Machine-learning estimates, not calculations

rhombohedral LaAlO3 [R-3c], In on La's site next to interstitial Li
functional: ML-estimated HSE06
binding energy (positive if they attract) (between neutral defects): 0.29 eV

quartz (silicon(IV) oxide) [P3221, trigonal], vacancy–nitrogen complex (V_Si–N_O)
functional: surrogate HSE06
binding energy (positive if they attract) (between neutral defects): 3.3 eV

HfO2 [Pca21], N on O's site next to interstitial Na
functional: surrogate HSE06
binding energy (positive if they attract) (N_O(+1) + Na_i(+1) → N_O–Na_i(+2)): 0 eV

elemental silicon, magnesium–iodine complex (Mg_Si–I_Si)
functional: surrogate HSE06
binding energy (positive if they attract) (I_Si(+2) + Mg_Si(-2) → I_Si–Mg_Si(0)): 2.68 eV

aluminium nitride, antimony–gallium complex (Sb_Al–Ga_Al)
functional: ML-estimated HSE06
binding energy (positive if they attract) (Ga_Al(0) + Sb_Al(-2) → Ga_Al–Sb_Al(-2)): 0.11 eV

corundum aluminum(III) oxide [R-3c, rhombohedral], nickel hopping between interstitial positions, 3+ charge state
functional: ML-predicted r2SCAN
migration barrier: 3.33 eV

carbon [Fd-3m, cubic], nickel–hydrogen complex (Ni_i–H_i)
functional: ML-predicted HSE06
binding energy (positive if they attract) (between neutral defects): 1.41 eV

hafnon (hafnium(IV) silicate), zirconium–gallium complex (Zr_Hf–Ga_O)
functional: surrogate HSE06
binding energy (positive if they attract) (Ga_O(-1) + Zr_Hf(0) → Ga_O–Zr_Hf(-1)): 0.39 eV

ordered Hf0.5Zr0.5O2 [Pc, monoclinic], selenium–sodium complex (Se_O–Na_Hf), ordered alloy
functional: ML-estimated HSE06
remark: shallow levels aren't counted
transition level above valence band (+1/-1): 2.09 eV

magnesium monoxide, zirconium–gallium complex (Zr_Mg–Ga_Mg)
functional: estimated HSE06
remark: shallow levels aren't counted
transition level above valence band (+3/+2): 4.32 eV

4H-carborundum [P63mc, hexagonal], manganese–phosphorus complex (Mn_i–P_C)
functional: surrogate HSE06
binding energy (positive if they attract) (P_C(+1) + Mn_i(+2) → P_C–Mn_i(+3)): -0.93 eV

calcium difluoride [Fm-3m, cubic], zirconium–rhenium complex (Zr_Ca–Re_Ca)
functional: ML-HSE06
binding energy (positive if they attract) (Re_Ca(+3) + Zr_Ca(+2) → Re_Ca–Zr_Ca(+5)): -1.59 eV